Within ML-r²SCAN, Ba6Mg2MnHfMo2O18 in Immm is found to have a magnetic polarization J of 0.004 T.
Within ML-r²SCAN, Ba3Eu2WS9 in C2/m is found to have a magnetic polarization J of 0.383 T.